- Tl5IBr8 (I-4), (100) slab: ML-r²SCAN+rVV10 γ_surf 0.21 J/m2
- CoB3Ga8Sb12 (P1), (100) slab: ML-r²SCAN+rVV10 γ_surf 0.79 J/m2
- Sc3N2 (C2/m), (001) slab: ML-GGA-PBEsol γ_surf 1.82 J/m2
- ZrCuAg3O2F7 (Pm), (010) surface: ML-r²SCAN γ_surf 0.38 J/m2
- Li2NiSi3O8 (R-3m), (01-12) slab: ML-r²SCAN+U γ_surf 1.29 J/m2
- SrAu3In3 (Pmmn), (001) slab: ML-r²SCAN γ_surf 0.74 J/m2
- Ni8C4O (P-4m2), (001) slab: ML-r²SCAN γ_surf 0.89 J/m2
- Se3Te (Pmm2), (010) slab: ML-r²SCAN+rVV10 γ_surf 0.19 J/m2
- MnTi4S8 (P-3m1), (11-20) surface: ML-r²SCAN+rVV10 γ_surf 0.77 J/m2
- Ga2ZrN3 (P4/nmm), (001) slab: ML-r²SCAN γ_surf 0.64 J/m2
- MgPd6Sn (P4/mmm), (110) slab: ML-r²SCAN γ_surf 1.47 J/m2
- Cs2MoO3(SeO3) (Pnma), (012) slab: ML-r²SCAN γ_surf 0.22 J/m2